Estimates, from a fitted model

Columns: ML-estimated bulk modulus [GPa]; ML-estimated Debye temperature Θ_D [K]; ML-estimated hardness [GPa]; ML-estimated thermal conductivity [W/(m K)]; ML-estimated shear modulus [GPa]
hexagonal Ti$_{3}$Si$_{0.3}$Ge$_{0.7}$C$_{2}$ (P6$_{3}$/mmc, #194) | 178, 730, 3.10, 33.0, 130
Al$_{0.1}$Fe$_{0.9}$O$_{2}$H | 135, 580, 6.2, 6.2, 64
hexagonal P$_{3}$Fe$_{2}$ (P6$_{3}$/mmc, #194) | 165, 690, 10.4, 11.4, 130
CeCaO$_{3}$ | 120, 450, 6.8, 4.51, 60
Bi2SrAl2O7 | 70, 320, 5.3, 1.53, 32
AlS | 31.9, 320, 2.46, 11.6, 21
Be$_{22}$Re$_{0.4}$Ru$_{0.6}$ | 147, 970, 11.5, 40.4, 120
RhBr4 | 17.1, 140, 1.15, 1.50, 9
GeC | 198, 740, 24.4, 536, 160
NiTaF$_{6}$ | 17.0, 260, 3.22, 1.99, 21
KLi12LaPt3O14 | 86, 430, 5.6, 2.09, 47
MgNi$_{4}$S$_{12}$ | 76, 400, 5.7, 3.33, 44
Li1.01Mn0.008Cu0.002Sn1.01Ge0.98O5 | 105, 470, 6.0, 5.1, 52
ReSrH$_{9}$ | 26.5, 320, 1.79, 2.23, 18
Ti1.04Zn1.9008Mn0.0192O4 | 166, 510, 8.2, 2.64, 62
CsDySe2O8 | 33.7, 250, 2.55, 1.84, 19